Estimates from a network trained on simulations for materials that may not exist (not first-principles results):

ML-r2SCAN predicts that orthorhombic AgScHfS4 (space group Imma, no. 74) has an electronic permittivity by r2SCAN of 7.69.
ML-r2SCAN with HSE06 band edges predicts that the ZnS (001)–YCu5 interface (remark: this method failed a lab check) has an electron barrier of 0.89 eV.
ML-RPBE gives the monoclinic Na2MnIr2S6(31-1) surface (space group C2/m, no. 12) an adsorption energy of H by RPBE of -0.39 eV.
an ML model of a dielectric-dependent hybrid with spin–orbit coupling gives the Sr0.5Pb0.5TiO3–BiAl0.25Sc0.75O3 heterointerface, pseudomorphic on BaHf0.25Ti0.75O3(001) (remark: this method failed a lab check) an electron barrier from the first layer into the second of 0.63 eV.
ML-r2SCAN+rVV10 gives La8Sb3P3 (space group C2) a predicted band gap of 0.00 eV.
ML-r2SCAN gives Al solute in Pd at 700 K a free energy of segregation to grain boundaries of -0.16 eV.
ML-HSE06 gives the cubic AlN(111) surface (space group Pm-3n, no. 223) (from the bulk band edges) an ionization potential of 6.16 eV.
an ML model of a dielectric-dependent hybrid with spin–orbit coupling gives the PbZr0.25Ti0.75O3–LaInO3 heterointerface, pseudomorphic on BaZr0.5Sn0.5O3(001) (remark: this method failed a lab check) a hole barrier from the first layer into the second of 0.80 eV.